# Estimates from a network trained on simulations for known or invented materials (not simulated directly)

ZrTiMoPd [P4mm] by ML-DFT-r2SCAN => 44 component of the elastic stiffness tensor in Voigt notation 39 GPa
Ba2MgAg7 [P4/mmm] by ML-DFT-r2SCAN => 44 component of the elastic stiffness tensor in Voigt notation 17 GPa